Within ML-r2SCAN + spin-orbit coupling, potassium metagermanate [Cmc2_1, no. 36] is found to have a r2SCAN band gap with spin-orbit coupling of 3.88 eV.

Be15Al4O21 (beryllium aluminum oxide) [Pc, no. 7] was studied in ML-r2SCAN + spin-orbit coupling, where its r2SCAN band gap with spin-orbit coupling equals 7.03 eV.

Within ML-r2SCAN + spin-orbit coupling, NH4NaZnF4 [Pna21] is found to have a r2SCAN band gap with spin-orbit coupling of 5.31 eV.

Within ML-r2SCAN + spin-orbit coupling, Sc2Ce2O7 (scandium cerium oxide) [Fd-3m, no. 227] is found to have a r2SCAN band gap with spin-orbit coupling of 1.95 eV.

AlS3SeTl [Pmm2, no. 25] was studied in ML-r2SCAN + spin-orbit coupling, where its r2SCAN band gap with spin-orbit coupling equals 1.21 eV.

C8H7ClO [P212121] was studied in ML-r2SCAN + spin-orbit coupling, where its r2SCAN band gap with spin-orbit coupling equals 3.44 eV.

Within ML-r2SCAN + spin-orbit coupling, lanthanum sesquioxide [R-3, no. 148] is found to have a r2SCAN band gap with spin-orbit coupling of 4.18 eV.

C26H29MnNO3 [P1, no. 1] was studied in ML-r2SCAN + spin-orbit coupling, where its r2SCAN band gap with spin-orbit coupling equals 2.32 eV.